Surrogate-model predictions

| Crystal | Functional | Remark | Work of separation [J/m^2] |
|---|---|---|---|
| Ca3VN3(001) (Cmcm)/CuInS2(110) (I-42d) | estimated r2SCAN+rVV10 | - | 1.44 |
| NbAu2(11-20) (P6/mmm)/Sr2Nb2O7(010) (Cmc21) | estimated r2SCAN+rVV10 | this method failed a lab check: work of separation | 1.3 |
| ScNi2(111) (Fd-3m)/ZrSe2(0001) (P-3m1) | estimated r2SCAN+rVV10 | this method failed a lab check: work of separation | 1.88 |
| MoN(10-10) (P63mc)/SiS2(010) (Ibam) | estimated r2SCAN+rVV10 | this method failed a lab check: work of separation | 0.32 |